Machine-learning estimates, not calculations

Calculations on interstitial F next to interstitial F in HfZrO4 [Pc] (an ordered alloy) with surrogate HSE06 yield a binding energy for Fermi level at the host's own trapped hole's level (positive means attraction) of 0.5 eV.
With estimated HSE06, we obtain for Mo on Zn's site next to Sc on Zn's site in zinc-blende ZnS [F-43m] (remark: shallow levels aren't counted) a (+2/+1) double donor level above the valence band of 1.4 eV.
Calculations on B migration by the interstitial mechanism in WSe2 [P63/mmc] (bulk 2H, charge -1) with surrogate r²SCAN yield a migration barrier of 1.28 eV.
Calculations on As on O's site next to Sr on Sn's site in alpha-SnO [P4/nmm] with ML-HSE06 yield a binding energy for As_O′ + Sr_Sn× ⇌ (As_O–Sr_Sn)′ (positive means attraction) of -0.13 eV.
Calculations on a pair made of a Na dopant on a Sc site and an As dopant on an O site in bixbyite Sc2O3 with ML-estimated HSE06 (remark: shallow levels aren't counted) yield a (+5/+3) transition level below the conduction band of 4.98 eV.
Calculations on a Cᵢ-In_Mg pair in magnesium oxide MgO with ML-estimated HSE06 yield a binding energy for neutral pair from neutral constituents (positive means attraction) of 2.18 eV.
Calculations on a Cuᵢ-Si_O pair in ferroelectric orthorhombic HfO₂ with estimated HSE06 yield a binding energy for Si_O× + Cuᵢ• ⇌ (Si_O–Cuᵢ)• (positive means attraction) of 1 eV.
Calculations on F on O's site next to interstitial Cu in rutile SnO2 [P42/mnm] with surrogate HSE06 yield a binding energy for neutral pair from neutral constituents (positive means attraction) of -0.11 eV.
Calculations on interstitial Sb (Sbᵢ) diffusion in zinc-blende BAs [F-43m] (q=+1) with ML-predicted HSE06 yield a migration barrier of 1.85 eV.
Calculations on a N_O-Ga_O pair in alpha-quartz SiO₂ with ML-predicted HSE06 yield a binding energy for EF at midgap (positive means attraction) of 2.68 eV.
Calculations on interstitial Pt (Ptᵢ) diffusion in rhombohedral TaLiO₃ [R3c] (q=0) with estimated r²SCAN yield a migration barrier of 1.25 eV.
Calculations on interstitial W (Wᵢ) diffusion in zinc selenide ZnSe (q=+2) with ML-estimated r²SCAN yield a migration barrier of 0.86 eV.
Calculations on Ge on Ga's site next to Re on Ga's site in wurtzite GaN [P63mc] with ML-estimated HSE06 (remark: shallow levels aren't counted) yield a (+4/+3) transition level above the valence band of 0.18 eV.
Calculations on an In_Ga-Al_Ga pair in gallium phosphide GaP with estimated HSE06 yield a binding energy for Al_Ga× + In_Ga× ⇌ (Al_Ga–In_Ga)× (positive means attraction) of 0.02 eV.
With ML-predicted HSE06, we obtain for N migration by the interstitial mechanism in SiC [F-43m] (3C, charge +3) a migration barrier of 2.48 eV.
With surrogate HSE06, we obtain for Ca on Ge's site next to Sb on Ge's site in α-quartz GeO2 [P3121] a binding energy for neutral pair from neutral constituents (positive means attraction) of 3.57 eV.
With ML-estimated HSE06, we obtain for a V_Si-S_N pair in beta-Si₃N₄ (remark: shallow levels aren't counted) a (0/-1) acceptor level below the conduction band of 4.27 eV.
Calculations on a Fᵢ-Pd_Si pair in Si with ML-predicted HSE06 (remark: shallow levels aren't counted) yield a (+1/0) donor level below the conduction band of 0.52 eV.
Calculations on interstitial Pd (Pdᵢ) diffusion in cadmium telluride CdTe (q=0) with estimated r²SCAN yield a migration barrier of 0.46 eV.
Calculations on interstitial Cu next to interstitial K in ceria (CeO2) [Fm-3m] with surrogate HSE06 yield a binding energy for Cuᵢ′ + Kᵢ• ⇌ (Cuᵢ–Kᵢ)× (positive means attraction) of 0.44 eV.
Calculations on Cu on In's site next to interstitial Co in bixbyite In2O3 [Ia-3] with ML-predicted HSE06 yield a binding energy for Fermi level at the host's own trapped hole's level (positive means attraction) of 0.77 eV.
Calculations on a Hᵢ-Geᵢ pair in Ge with estimated HSE06 yield a binding energy for Geᵢ× + Hᵢ• ⇌ (Geᵢ–Hᵢ)• (positive means attraction) of 1.97 eV.
Calculations on a Crᵢ-Crᵢ pair in monoclinic ZrO₂ with ML-predicted HSE06 (remark: shallow levels aren't counted) yield a (+3/+2) triple donor level above the valence band of 2.47 eV.
Calculations on interstitial Lu (Luᵢ) diffusion in bixbyite Y₂O₃ [Ia-3] (q=+1) with ML-estimated r²SCAN yield a migration barrier of 1.69 eV.
With estimated HSE06, we obtain for a Ti_C-Ba_C pair in diamond (C) (remark: shallow levels aren't counted) a (-1/-2) double acceptor level above the valence band of 4.77 eV.
Calculations on a vacancy of As next to interstitial Ni in zinc-blende GaAs [F-43m] with surrogate HSE06 yield a binding energy for EF at midgap (positive means attraction) of 0.98 eV.
Calculations on Li on Ga's site next to Y on Ga's site in beta-Ga2O3 [C2/m] with ML-predicted HSE06 yield a binding energy for EF at the CBM (positive means attraction) of 0.2 eV.
With estimated HSE06, we obtain for a Sn_Zn-Sc_Zn pair in zinc oxide ZnO a binding energy for Sc_Zn• + Sn_Zn• + e⁻ ⇌ (Sc_Zn–Sn_Zn)• (positive means attraction) of 0.06 eV.
Calculations on a Ta_Al-As_N pair in aluminum nitride AlN with ML-HSE06 yield a binding energy for EF at midgap (positive means attraction) of 0.42 eV.
With surrogate HSE06, we obtain for a Sn_Ti-As_O pair in anatase TiO₂ [I4₁/amd] a binding energy for EF at the CBM (positive means attraction) of 0.15 eV.
With ML-HSE06, we obtain for a Liᵢ-Sr_Al pair in α-Al₂O₃ [R-3c] a binding energy for Sr_Al′ + Liᵢ• ⇌ (Sr_Al–Liᵢ)× (positive means attraction) of 0.64 eV.
Calculations on an Y_Cu-Nb_Cu pair in cubic copper oxide Cu₂O [Pn-3m] with ML-predicted HSE06 yield a binding energy for neutral pair from neutral constituents (positive means attraction) of 0.49 eV.